At the ML-r²SCAN level, MgNiCu$_4$Ga$_2$ (P4/mmm, tetragonal) shows a spectral reflectance R(λ) at 633 nm of 56 %.
According to ML-r²SCAN, the (111) surface of BaSb3 (Pm-3m) has an isotropic part of the surface stress tensor (positive for tension) of 0.3 N/m.